Surrogate-model predictions

orthorhombic Pd7Se4(100)/orthorhombic Bi2GeO5(100) interface by surrogate r2SCAN+rVV10 (remark: this method failed a lab check: work of separation) → work of separation 0.9 J/m²
zinc-blende BeTe(110)/orthorhombic BaAu2P4(001) interface by surrogate r2SCAN+rVV10 → work of separation 0.5 J/m²
Pbcn Mo2C(010) on Pm-3m YbIn(100) by surrogate r2SCAN+rVV10 → work of separation 3 J/m²
Pnma Cr3C2(001) on Pnma PdGe(101) by surrogate r2SCAN+rVV10 → work of separation 3.3 J/m²
rhombohedral PdCoO2(0001)/α-V2C(110) interface by surrogate r2SCAN+rVV10 → work of separation 5.7 J/m²
calcite-structured CaCO3(10−14) with a Ga(010) overlayer by surrogate r2SCAN+rVV10 (remark: this method failed a lab check: a work of adhesion's change between two substrates) → work of separation 0.5 J/m²
trigonal Ni2In3(10-10)/orthorhombic TiGe2(010) interface by surrogate r2SCAN+rVV10 → work of separation 2.4 J/m²
Pnma TiSi(210) on P63/m Nb3S4(10-10) by surrogate r2SCAN+rVV10 → work of separation 1.6 J/m²
Pm-3m Ca3PN(110) on Cmc21 Ag2GeS3(100) by surrogate r2SCAN+rVV10 → work of separation 1.1 J/m²
L21 Co2FeAl(110)/β-BaCu4S3(011) interface by surrogate r2SCAN+rVV10 (remark: this method failed a lab check: work of separation) → work of separation 2.1 J/m²
cubic FeCo(110)/trigonal SrZn2P2(0001) interface by surrogate r2SCAN+rVV10 (remark: this method failed a lab check: work of separation) → work of separation 2.3 J/m²
cubic LaSb(100)/tetragonal Sn(110) interface by surrogate r2SCAN+rVV10 → work of separation 0.9 J/m²